Machine-learning estimates

[ML-r2SCAN+rVV10] La9Sb6Te2C4F3 [C2/m]: reflectance (λ = 633 nm) = 37.2 %
[ML-r²SCAN] Au2AgSc3 [P-3m1]: reflectance (λ = 633 nm) = 45.2 %
[ML-r²SCAN] Y3Ir3In2Si [Amm2]: reflectance (λ = 633 nm) = 48.6 %
[ML-r²SCAN] PtCu2Cr3Mn3 [P3m1]: reflectance (λ = 633 nm) = 51.6 %
[ML-r²SCAN] Ru2Sb [Fdd2]: reflectance (λ = 633 nm) = 59.7 %
[ML-r2SCAN+rVV10] Hf4BaS8 [Cmcm]: reflectance (λ = 633 nm) = 13.5 %
[ML-r²SCAN] Pd7Ir4Bi3Ta3Y [C2]: reflectance (λ = 633 nm) = 52.6 %
[ML-r2SCAN+rVV10] GaY4Te3 [P6_3/mmc]: reflectance (λ = 633 nm) = 35.3 %
[ML-r²SCAN] ordered YSn0.5Ge0.5 [P2_1/m]: reflectance (λ = 633 nm) = 41.2 %
[ML-r²SCAN] VPdAu6 [C2/m]: reflectance (λ = 633 nm) = 61.0 %
[ML-r²SCAN] BeHf5N4 [C2/m]: reflectance (λ = 633 nm) = 54.1 %
[ML-r²SCAN] Mg6Pd5In [Immm]: reflectance (λ = 633 nm) = 75.3 %
[ML-r²SCAN] Zn4Au6La [P-6m2]: reflectance (λ = 633 nm) = 72.9 %
[ML-r²SCAN] SrPdGa [P213]: reflectance (λ = 633 nm) = 54.2 %
[ML-r²SCAN] Ir2Se3 [R-3]: reflectance (λ = 633 nm) = 44.0 %
[ML-r²SCAN] Mn4CuNiSr2 [Amm2]: reflectance (λ = 633 nm) = 49.6 %
[ML-r²SCAN] GaAg2LaSi [P4/nmm]: reflectance (λ = 633 nm) = 49.2 %
[ML-r²SCAN] AuY2Mg2 [I4/mmm]: reflectance (λ = 633 nm) = 63.2 %
[ML-r²SCAN] Os2CaGeAs [I4mm]: reflectance (λ = 633 nm) = 40.8 %
[ML-r²SCAN] Sn5La8As [I-4]: reflectance (λ = 633 nm) = 43.7 %
[ML-r²SCAN] NbGaFe14Ge8BMo [Cmcm]: reflectance (λ = 633 nm) = 54.5 %
[ML-r²SCAN] In5Zn8Cu [I-4]: reflectance (λ = 633 nm) = 82.2 %
[ML-r²SCAN] Fe3Zn4IrSr2 [P-4m2]: reflectance (λ = 633 nm) = 57.2 %
[ML-r²SCAN] Ga12Rh4Y [Im-3]: reflectance (λ = 633 nm) = 51.7 %